At the ML-r²SCAN level, glassy B69La27Y4 (remark: a learned potential made the glass) shows a density of 5.64 g/cm³.
According to ML-r²SCAN+rVV10, amorphous Nb63B31Si6 oxide (remark: a learned potential made the glass) has a density of 3.55 g/cm³.